Estimated by a model fitted to DFT

{"formula": "TmIn₃(111)/potassium phosphide (101̄0)", "xc": "surrogate r2SCAN+rVV10", "remark": "this method failed a lab check: work of separation", "work of separation [J/m²]": 0.7}
{"formula": "C2/m Ta2Te3(20-1) on Pmn21 Ag3AsS4(010)", "xc": "surrogate r2SCAN+rVV10", "remark": "this method failed a lab check: work of separation", "work of separation [J/m²]": 0.29}
{"formula": "molybdenum digermanide (100)/Cu₂ZnGeTe₄(001)", "xc": "surrogate r2SCAN+rVV10", "remark": "this method failed a lab check: work of separation", "work of separation [J/m²]": 1.43}
{"formula": "C2221 Y3TaO7(010) on Fm-3m RbBr(100)", "xc": "surrogate r2SCAN+rVV10", "work of separation [J/m²]": 0.49}
{"formula": "dihafnium silicide (001)/strontium telluride (100)", "xc": "surrogate r2SCAN+rVV10", "remark": "this method failed a lab check: work of separation", "work of separation [J/m²]": 1.26}
{"formula": "V₃Ge(110)/cubic niobium nitride (100)", "xc": "surrogate r2SCAN+rVV10", "work of separation [J/m²]": 4.27}
{"formula": "ScRh₃(100)/SrN₆(001)", "xc": "surrogate r2SCAN+rVV10", "remark": "this method failed a lab check: work of separation", "work of separation [J/m²]": 1.16}
{"formula": "gold(100)/LiTl(110)", "xc": "surrogate r2SCAN+rVV10", "work of separation [J/m²]": 2.2}
{"formula": "chrome carbide (001)/Mg₂NF(101)", "xc": "surrogate r2SCAN+rVV10", "remark": "this method failed a lab check: work of separation", "work of separation [J/m²]": 1.83}
{"formula": "Zr₂Ni(211)/fcc cobalt(111)", "xc": "surrogate r2SCAN+rVV10", "work of separation [J/m²]": 4.23}
{"formula": "Cd₂GeAs₄(001)/Ba₂ZnBi₂(010)", "xc": "surrogate r2SCAN+rVV10", "work of separation [J/m²]": 0.66}
{"formula": "PaAs(100)/BaPdS₂(010)", "xc": "surrogate r2SCAN+rVV10", "remark": "this method failed a lab check: work of separation", "work of separation [J/m²]": 0.95}
{"formula": "GST124(0001)/potassium bromate (112̄0)", "xc": "surrogate r2SCAN+rVV10", "work of separation [J/m²]": 0.23}
{"formula": "Pm-3m CoAl(111) on Pm-3m NdHg(110)", "xc": "surrogate r2SCAN+rVV10", "work of separation [J/m²]": 3.23}
{"formula": "zirconium silicate (110)/neodymium oxychloride (001)", "xc": "surrogate r2SCAN+rVV10", "work of separation [J/m²]": 0.54}
{"formula": "thorium(110)/dicalcium silicide (011)", "xc": "surrogate r2SCAN+rVV10", "remark": "this method failed a lab check: work of separation", "work of separation [J/m²]": 1.31}
{"formula": "copper(110)/Pd₃B(010)", "xc": "surrogate r2SCAN+rVV10", "work of separation [J/m²]": 3.13}
{"formula": "MgRh₂O₄(110)/platinum diarsenide (110)", "xc": "surrogate r2SCAN+rVV10", "work of separation [J/m²]": 2.26}
{"formula": "tantalum(110)/Y₅Si₃(0001)", "xc": "surrogate r2SCAN+rVV10", "work of separation [J/m²]": 3.21}
{"formula": "HoRh(111)/tin dioxide (101)", "xc": "surrogate r2SCAN+rVV10", "remark": "this method failed a lab check: work of separation", "work of separation [J/m²]": 3.59}
{"formula": "Li₂PdO₂(011)/germanium(111)", "xc": "surrogate r2SCAN+rVV10", "work of separation [J/m²]": 0.58}
{"formula": "Gd₂BiO₂(101)/Nb₅Se₄(100)", "xc": "surrogate r2SCAN+rVV10", "work of separation [J/m²]": 0.7}
{"formula": "zirconium diboride (0001)/barium germanate (001)", "xc": "surrogate r2SCAN+rVV10", "remark": "this method failed a lab check: work of separation", "work of separation [J/m²]": 1.23}
{"formula": "trititanium aluminide (202̄1)/tantalum dioxide (110)", "xc": "surrogate r2SCAN+rVV10", "work of separation [J/m²]": 3.22}
{"formula": "Ta₄AlC₃(0001)/strontium sulfide (100)", "xc": "surrogate r2SCAN+rVV10", "remark": "this method failed a lab check: work of separation", "work of separation [J/m²]": 1.08}
{"formula": "I4/mmm TiAl3(001) on C2/m Al2O3(100)", "xc": "surrogate r2SCAN+rVV10", "remark": "this method failed a lab check: work of separation", "work of separation [J/m²]": 0.62}
{"formula": "AuSn(101̄1)/dicalcium germanide (100)", "xc": "surrogate r2SCAN+rVV10", "remark": "this method failed a lab check: work of separation", "work of separation [J/m²]": 1.69}
{"formula": "titanium disilicide (010) (Cmcm)/cesium lead chloride (100)", "xc": "surrogate r2SCAN+rVV10", "remark": "this method failed a lab check: work of separation", "work of separation [J/m²]": 1.17}
{"formula": "nickel disilicide (110)/titanium dioxide (110) (P4₂/mnm)", "xc": "surrogate r2SCAN+rVV10", "remark": "this method failed a lab check: work of separation", "work of separation [J/m²]": 0.77}
{"formula": "ZrRu(110)/YPt₂(110)", "xc": "surrogate r2SCAN+rVV10", "work of separation [J/m²]": 3.36}
{"formula": "titanium disilicide (010) (Fddd)/gold(111)", "xc": "surrogate r2SCAN+rVV10", "work of separation [J/m²]": 2.47}
{"formula": "potassium hexachloroplatinate (111)/barium calcium tungstate (101)", "xc": "surrogate r2SCAN+rVV10", "work of separation [J/m²]": 0.79}